Estimated by a model fitted to DFT

Within ML-estimated r2SCAN+rVV10, Fm-3m ErSb(100) on I4/m Nb4N5(001) is found to have a work of separation of 1.35 J/m².

Within ML-estimated r2SCAN+rVV10, ZnTe (100) covered by TaC (100) (remark: this method failed a lab check: work of separation) is found to have a work of separation of 1.01 J/m².

TaNi2 (110) covered by ZrTe5 (010) was studied in ML-estimated r2SCAN+rVV10, where its work of separation equals 1.63 J/m².

Within ML-estimated r2SCAN+rVV10, Ta2O5 (111) covered by AuSn (10-11) (remark: this method failed a lab check: work of separation) is found to have a work of separation of 0.72 J/m².

I4/mcm Nb5Si3(100) on P63/mmc Re(0001) was studied in ML-estimated r2SCAN+rVV10, where its work of separation equals 4.5 J/m².

Cmcm ScGe2(021) on P-6m2 NbN(10-10) was studied in ML-estimated r2SCAN+rVV10, where its work of separation equals 1.64 J/m².

Within ML-estimated r2SCAN+rVV10, K (111) covered by WC (11-20) is found to have a work of separation of 1.24 J/m².

Within ML-estimated r2SCAN+rVV10, HfS3 (001) covered by CsS (101) is found to have a work of separation of 0.3 J/m².

La2Pd2O5 (110) covered by monoclinic MoO2 (100) was studied in ML-estimated r2SCAN+rVV10 (remark: this method failed a lab check: work of separation), where its work of separation equals 1.67 J/m².

CaCd2Sb2 (10-11) covered by RbNdSe2 (10-14) was studied in ML-estimated r2SCAN+rVV10, where its work of separation equals 0.51 J/m².

MgAl2C2 (0001) covered by Ag2SO4 (001) was studied in ML-estimated r2SCAN+rVV10, where its work of separation equals 1.78 J/m².

Within ML-estimated r2SCAN+rVV10, P-4m2 InGaP2(100) [zincblende (110)] on Fm-3m Ba2MgWO6(110) is found to have a work of separation of 0.75 J/m².

Within ML-estimated r2SCAN+rVV10, Pm-3n Nb3Ge(100) on Pmc21 ScAlN2(010) [wurtzite (10-10)] (remark: this method failed a lab check: work of separation) is found to have a work of separation of 3.35 J/m².

NdSe (100) covered by Nb4N5 (100) was studied in ML-estimated r2SCAN+rVV10, where its work of separation equals 1.95 J/m².

YGe3 (001) covered by Pt6Si5 (001) was studied in ML-estimated r2SCAN+rVV10, where its work of separation equals 2.48 J/m².

Within ML-estimated r2SCAN+rVV10, R-3m PtCoO2(0001) on Fd-3m LiGa(111) is found to have a work of separation of 4.1 J/m².

VH2 (111) covered by BaNb7O9 (001) was studied in ML-estimated r2SCAN+rVV10, where its work of separation equals 0.99 J/m².

ZrW2 (100) covered by Al (111) was studied in ML-estimated r2SCAN+rVV10, where its work of separation equals 4.63 J/m².

Within ML-estimated r2SCAN+rVV10, TiAl3 (112) covered by YH2 (110) is found to have a work of separation of 1.8 J/m².

MgGeN2 (100) covered by Sr4P2O (110) was studied in ML-estimated r2SCAN+rVV10, where its work of separation equals 0.93 J/m².

Within ML-estimated r2SCAN+rVV10, Pt3Te4 (0001) covered by ScSi (111) is found to have a work of separation of 1 J/m².

Within ML-estimated r2SCAN+rVV10, Ti (0001) covered by TiTe2 (0001) is found to have a work of separation of 2.12 J/m².

Within ML-estimated r2SCAN+rVV10, AuSn4 (110) covered by ThSe (100) is found to have a work of separation of 1.67 J/m².

Si2N2O (110) covered by TaGe2 (10-10) was studied in ML-estimated r2SCAN+rVV10 (remark: this method failed a lab check: work of separation), where its work of separation equals 2.33 J/m².